Surrogate-model predictions

| crystal | symmetry | case | functional | remark | result |
|---|---|---|---|---|---|
| zinc-blende GaAs | - | Be replacing a Ga atom paired with a C atom occupying a Ga site | ML-HSE06 | - | binding energy, neutral complex from neutral partners 1.53 eV |
| HfSiO4 | I41/amd | interstitial Zn atom in charge state +1, zircon-type | estimated HSE06 | - | migration barrier 0.19 eV |
| diamond-cubic Ge | Fd-3m | Al occupying one Ge site immediately neighbouring interstitial Be | surrogate HSE06 | shallow levels aren't counted | ε(+1/-1) − E_V 0.66 eV |
| 4H-SiC | P63mc | nearest-neighbour configuration of substitutional Mg on the Si site and the Ru_Si substitutional defect | ML-predicted HSE06 | - | binding energy (attraction positive) for Mg_Si(-2) + Ru_Si(0) → Mg_Si–Ru_Si(-2) 0.41 eV |
| Hf0.5Zr0.5O2 in hafnia's polar orthorhombic form, with Hf and Zr in alternate (001) planes | - | boron at a zirconium site paired with tungsten replacing a zirconium atom | surrogate HSE06 | - | neutral binding energy 2.92 eV |
| α-Al2O3 | - | interstitial Au in charge state +3 | ML-predicted r2SCAN | - | rate-limiting migration barrier 2.69 eV |
| Si-I | - | nearest-neighbor pair of a Na_i interstitial and substitutional S on the Si sublattice | ML-HSE06 | - | complex binding energy, S_Si(+1) + Na_i(+1) → S_Si–Na_i(+2) -0.14 eV |
| monoclinic ZrO2 | - | P on the Zr sublattice adjacent to F at an interstitial site | surrogate HSE06 | - | E_B (neutral) 3.9 eV |
| monoclinic HfO2 | - | Zr on Hf's site next to interstitial K | surrogate HSE06 | - | complex binding energy, Zr_Hf(0) + K_i(-1) → Zr_Hf–K_i(-1) 0.38 eV |
| wurtzite AlN | - | Na occupying one Al site adjacent to Mn occupying one Al site | surrogate HSE06 | shallow levels aren't counted | energy of the 0/-1 transition below the conduction band bottom 3.89 eV |
| cubic Y2O3 | Ia-3 | Zn on Y's site next to Zr on Y's site | ML-HSE06 | - | fixed-charge binding energy (q = +1) 0.29 eV |
| ZnS | F-43m | migration of interstitial Br, zinc-blende, charge -1 | estimated r2SCAN | - | hopping barrier for long-range diffusion 0.66 eV |
| wurtzite GaN | - | complex of substitutional phosphorus on the gallium sublattice and interstitial chromium | ML-estimated HSE06 | - | binding energy (positive if they attract) (between neutral defects) 1.65 eV |
| tetragonal rutile SnO2 | - | Si on the Sn sublattice directly beside the C_O substitutional defect | estimated HSE06 | - | reaction energy gain for C_O(+6) + Si_Sn(0) → C_O–Si_Sn(+6) 1.88 eV |
| 2H-MoS2 | - | interstitial Li atom and substitutional C on the S site side by side | surrogate HSE06 | shallow levels aren't counted | location of ε(0/-1) above the valence band edge 0.53 eV |
| rutile GeO2 | - | Ti on the Ge sublattice in the first coordination shell of the C_O substitutional defect | ML-predicted HSE06 | - | charge-neutral pair binding energy -0.24 eV |
| alpha-quartz SiO2 | P3221 | extra Na atom between lattice sites immediately neighbouring an extra H atom between lattice sites | estimated HSE06 | shallow levels aren't counted | transition level for +2/0 relative to the VBM 3.68 eV |
| 3C-GaP | - | Sc_Ga-V_Ga pair | ML-predicted HSE06 | - | binding energy (Fermi level at the conduction band's bottom) 0.16 eV |
| beta-Ga2O3 | - | Ca occupying one Ga site adjacent to one P atom in place of a host O atom | ML-predicted HSE06 | - | binding energy of the neutral pair 2.07 eV |
| La2O3 | P-3m1 | diffusing S interstitials carrying total charge 0, hexagonal | ML-r2SCAN | - | migration barrier 0.89 eV |
| Si2N2O | Cmc21 | Cl at an interstitial site and Ge occupying one Si site side by side | estimated HSE06 | - | neutral complex dissociation energy 0.31 eV |
| cubic BN | - | interstitial Cu next to interstitial Mn | surrogate HSE06 | shallow levels aren't counted | ε(+1/0) referenced to the valence band edge 4.1 eV |
| In2O3 | Ia-3 | vacancy-assisted Br on O sites (with V_O) in the +3 charge state, bixbyite | estimated r2SCAN | - | migration energy 2.09 eV |
| diamond (carbon) | - | defect pair of a substitutional Mg atom and a substitutional vanadium atom | surrogate HSE06 | - | binding energy (positive if they attract) (Fermi level at the valence band's top) 3.21 eV |
| wurtzite BeO | - | Li occupying one Be site paired with substitutional Si on the Be site at nearest-neighbour distance | surrogate HSE06 | shallow levels aren't counted | transition level above valence band (-1/-3) 8.92 eV |
| beta-Si3N4 | - | nearest-neighbor pair of a vacant silicon site and beryllium replacing a silicon atom | ML-predicted HSE06 | - | binding energy (attraction positive) for Be_Si(-2) + v_Si(-4) → Be_Si–v_Si(-6) -2.83 eV |
| zinc-blende ZnTe | - | Mo_Zn + V_Zn complex carrying total charge -2 | ML-predicted r2SCAN | - | migration barrier 1.52 eV |